LaTaO4(100) [P21/c] deposited on BiPO4(10-10) [P3121] / ML-r2SCAN+rVV10 / dipole-induced potential shift at the interface: -1.38 eV
C2/c Y2SiO5(10-1) on Pnma MoO3(100) / ML-r2SCAN+rVV10 / dipole-induced potential shift at the interface: 0.00 eV
As2Se3(010) [P21/c] deposited on SnO2(100) [P42/mnm] / ML-r2SCAN+rVV10 / dipole-induced potential shift at the interface: -0.89 eV
P63/mmc LiO(10-12) on Fm-3m BaO(100) / ML-r2SCAN+rVV10 / dipole-induced potential shift at the interface: 0.85 eV
YSi2(10-10) [P6/mmm] deposited on MgF2(110) [P42/mnm] / ML-r2SCAN+rVV10 / dipole-induced potential shift at the interface: 0.04 eV
Ga7Te10(01-12) [R32] deposited on SiO2(10-10) [P3221] / ML-r2SCAN+rVV10 / dipole-induced potential shift at the interface: -1.43 eV
BaTiSi3O9(0001) [P-6c2] deposited on Ag2O3(010) [Fdd2], lattice match 2 / ML-r2SCAN+rVV10 / dipole-induced potential shift at the interface: -0.22 eV
ZnS(110) [F-43m] deposited on InP(110) [F-43m] / ML-r2SCAN+rVV10 / dipole-induced potential shift at the interface: 0.22 eV